According to ML-DFT-r2SCAN, RhAsS (P2_13) (at 300 K) has a median v_g (heat carriers) of 3.41 km/s.

At the ML-r2SCAN+U level, Lu2Pb2S7 (Fd-3m) (at 300 K) shows a median v_g (heat carriers) of 1.88 km/s.

At the ML-r2SCAN+rVV10 level, Ca2Cd2TeSe3 (C2) (at 300 K) shows a median v_g (heat carriers) of 1.50 km/s.

According to ML-DFT-r2SCAN, BaY2H8 (C2/m) (at 300 K) has a median v_g (heat carriers) of 2.68 km/s.

At the ML-DFT-r2SCAN level, Ca3Ho6Ta2Sn3O20 (Pnma) (at 300 K) shows a median v_g (heat carriers) of 2.37 km/s.

According to ML-r2SCAN+rVV10, Ge2SeS3 (Cm) (at 300 K) has a median v_g (heat carriers) of 2.88 km/s.

According to ML-DFT-r2SCAN, SrCa4As8 (I4_122) (at 300 K) has a median v_g (heat carriers) of 2.23 km/s.

According to ML-DFT-r2SCAN, RbZn2VMoO8 (P2_1/c) (at 300 K) has a median v_g (heat carriers) of 1.55 km/s.

At the ML-DFT-r2SCAN level, Na9ScMo6O24 (R-3) (at 300 K) shows a median v_g (heat carriers) of 2.19 km/s.

At the ML-DFT-r2SCAN level, Sr2MgZnO2Se2 (P3m1) (at 300 K) shows a median v_g (heat carriers) of 2.21 km/s.

According to ML-r2SCAN+U, Cs3Ti2O2Br7 (Cmcm) (at 300 K) has a median v_g (heat carriers) of 1.37 km/s.

At the ML-r2SCAN+rVV10 level, Cs3In2Cl9 (Amm2) (at 300 K) shows a median v_g (heat carriers) of 1.43 km/s.

According to ML-r2SCAN+rVV10, Sr2BiInS5 (Cmc21) (at 300 K) has a median v_g (heat carriers) of 1.84 km/s.

At the ML-DFT-r2SCAN level, K3Gd(CO3)3 (Ama2) (at 300 K) shows a median v_g (heat carriers) of 2.22 km/s.

At the ML-DFT-r2SCAN level, Ga6SiGe2Se3 (Cc) (at 300 K) shows a median v_g (heat carriers) of 2.29 km/s.

At the ML-DFT-r2SCAN level, LaAuOS (Cmme) (at 300 K) shows a median v_g (heat carriers) of 1.89 km/s.

At the ML-DFT-r2SCAN level, CsV4S8 (C2) (at 300 K) shows a median v_g (heat carriers) of 2.08 km/s.

According to ML-r2SCAN+U, Be2NiTa2O8 (C2/c) (at 300 K) has a median v_g (heat carriers) of 3.08 km/s.

According to ML-DFT-r2SCAN, Al2GeTe (Pmn21) (at 300 K) has a median v_g (heat carriers) of 2.33 km/s.

At the ML-DFT-r2SCAN level, NiWO4 (P2/c) (at 300 K) shows a median v_g (heat carriers) of 2.83 km/s.

According to ML-DFT-r2SCAN, CuAs2O6 (P42/mnm) (at 300 K) has a median v_g (heat carriers) of 3.97 km/s.

At the ML-DFT-r2SCAN level, Li4PbMnO6 (C2) (at 300 K) shows a median v_g (heat carriers) of 3.26 km/s.

According to ML-r2SCAN+rVV10, Ca2Ga2Se5 (P-3m1) (at 300 K) has a median v_g (heat carriers) of 1.95 km/s.

At the ML-DFT-r2SCAN level, TmIO4 (C2/c) (at 300 K) shows a median v_g (heat carriers) of 2.36 km/s.